# Neural-network predictions for materials that may not exist (not first-principles results)

Q: What does ML-r2SCAN+rVV10 shifted to the HSE06 gap give for C32H32N2O2 (space group P-1)?
A: The lowest photon energy with direct absorption coefficient α_dir ≥ 10 μm⁻¹ is 3.31 eV.

Task: estimate the ML-r²SCAN result for Cu2Ti11Zn2 (space group P4/mmm).
Answer: Debye temperature 419 K

Q: What does ML-r2SCAN+rVV10 give for a film of cubic Ag(110) on rhombohedral GaGeTe(0001)?
A: The shortest interatomic distance across the interface is 2.85 Å.

Task: estimate the ML-r2SCAN+rVV10 result for Bi2HfNiSe6 (space group C2/m).
Answer: net magnetization 0.000 μ_B/atom